{"compound": "TiRh4Au", "space_group": "F-43m, #216", "method": "ML-r2SCAN meta-GGA", "total magnetic moment per atom [μB/atom]": 0.001}